Estimated by a model fitted to DFT

Formula, Method, Remark, Work of separation per unit area [J/m2]
Rh₂S₃ (100)/Cu₃TaTe₄ (100) interface, estimated r2SCAN+rVV10, -, 0.92
LaGa₂ (101̄1)/TaB₂ (0001) interface, estimated r2SCAN+rVV10, -, 3.11
NiS (022̄1)/LaYO₃ (100) interface, estimated r2SCAN+rVV10, this method failed a lab check: work of separation, 1.15
VTc (111)/Bi₂Ru₂O₇ (111) interface, estimated r2SCAN+rVV10, -, 3.79